VRb in C2/m, no. 12 / ML-r2SCAN / bulk modulus K 12.8 GPa
Mg5Ga2 on 6H-SiC(0001) / ML-r²SCAN with HSE06 band edges (remark: this method failed a lab check) / barrier height ΦBn 0.87 eV
LuVO₃ perovskite / ML-r2SCAN / optical dielectric constant calculated with r2SCAN 5.67
(112)-oriented Rb₅PuO₆ surface in C2/m, no. 12, from the bulk band edges / ML-HSE06 / valence band maximum below the vacuum level 4.31 eV